However they are worded, all statements below give machine-learned estimates of the named method's results, not calculations or measurements. Some random noise has been added.

In the case of Sn(100)/LiNbO3(11-20) (lithium niobate structure) with 5.7e14 C atoms per square centimetre between film and substrate (remark: this method failed a lab check: a work of adhesion's change between two substrates), the work of separation from ML-predicted r2SCAN+rVV10 is about 0.31 J/m2.
The ML-predicted r2SCAN value of the work of separation (relaxed separated slabs minus the joined interface, per unit area, with the impurity on its preferred side) for Ag(001) on C40-type TaSi2(0001) with S at a coverage of 1/2 ML where the two meet (remark: not checked against measurements) is 0.7 J/m².
Here the separation energy per unit area (after relaxation, impurity kept on the side that minimizes the energy) for the interface between Ru(0001) and PbO(001) (litharge structure) containing 1.3e15 atoms/cm² of F (remark: not checked against measurements) is given by ML-predicted r2SCAN as 0.8 J/m².
In this work, the relaxed separation energy per unit area for C49-type TiSi2(010) covered first with a sheet density of 5.6e14 Cl atoms per cm² and then with CuAu(101) (remark: not checked against measurements) at the ML-predicted r2SCAN level is 0.5 J/m².
For the relaxed interfacial work of separation for the Au(111)/MoC(10-10) (tungsten carbide structure) interface with C impurities at 8.9e14 cm⁻² (remark: not checked against measurements), the ML-predicted r2SCAN value is 0.1 J/m².
The relaxed interfacial work of separation that ML-predicted r2SCAN+rVV10 assigns to Cr(110) on sinoite-type Si2N2O(010) with 12.8 atoms of C per square nanometre where the two meet (remark: this method failed its lab check) is about 1.5 J/m2.
Entry for Zn(0001) on W-ended WC(0001) (tungsten carbide structure) with Mg at a dose of 5.9e14 cm^-2 where the two meet (remark: not checked against measurements): ML-predicted r2SCAN relaxed film-substrate work of separation = 2.7 J/m².
The short answer is that the ML-predicted r2SCAN relaxed interfacial work of separation for Rh(111) in contact with lithium niobate-type LiTaO3(10-10) across an interface containing H impurities at 8.5e14 cm⁻² (remark: not checked against measurements) is 0.33 J/m2.
The ML-predicted r2SCAN value of the interfacial work of separation (both surfaces relaxed, impurity retained by the one that binds it more strongly) for CoAl(110) on Ta-ended TaN(10-11) (tungsten carbide structure) with a sheet density of 1.2e15 B atoms per cm² where the two meet (remark: not checked against measurements) is 3.9 J/m2.
The ML-predicted r2SCAN number for the relaxed interfacial work of separation of Pt(111) in contact with rutile-type GeO2(110) across an interface containing a sheet density of 1.3e15 Al atoms per cm² (remark: not checked against measurements) is 1.4 J/m².
The ML-predicted r2SCAN number for the relaxed work of separation (cost per unit area of detaching the film, with the impurity on the more favourable face) of Ag(111)/Ta-ended ε-TaN-type TaN(0001) with 0.62 ML of B between film and substrate (remark: not checked against measurements) is 2.1 J/m².
In ML-predicted r2SCAN+rVV10, the relaxed film-substrate work of separation associated with Mo(110) on TaN-ended ε-Fe2N-type Ta2N(11-21) with F at a dose of 8.8e14 cm^-2 where the two meet (remark: this method has passed no lab check, and failed one on pairs that react) is 0.9 J/m².
For reference, the ML-predicted r2SCAN relaxed film-substrate work of separation for Pb(111) deposited over Cl at 1.29 monolayer coverage on Zr-ended 211 MAX-type Zr2SnC(0001) (remark: not checked against measurements) is 0.9 J/m2.
